Task: estimate the ML-r2SCAN+rVV10 result for a neutral selenium-site vacancy (V_Se) in orthorhombic NaLiZrSe3 [Cmcm, no. 63] (Se-rich).
Answer: E_form 3.36 eV